* Cs2 In2 Se1 Te3 [C2, no. 5]: ML-r2SCAN+rVV10 and r2SCAN largest shear d 12.6 pC/N
* HgCdS2 [P-4m2]: ML-r2SCAN largest shear d 28.3 pC/N
* Ga1 Hg1 Na1 S3 [Cm, no. 8]: ML-r2SCAN largest shear d 27.5 pC/N
* Cu2 Ga2 Se3 Te1 [C2, no. 5]: ML-r2SCAN+U and HSE06 largest shear d 1.02 pC/N
* B1 Be6 Cl3 F12 [R3m, no. 160]: ML-r2SCAN largest shear d 4.6 pC/N
* Bi1 Gd1 O8 Sb2 [I-4m2, no. 119]: ML-r2SCAN largest shear d 12.1 pC/N
* Bi2 Ca2 Mn1 [Cmc2_1, no. 36]: ML-r2SCAN+rVV10 and r2SCAN largest shear d 41 pC/N
* Ge1 K2 S4 Ti1 [P3, no. 143]: ML-r2SCAN+rVV10 and r2SCAN largest shear d 21.8 pC/N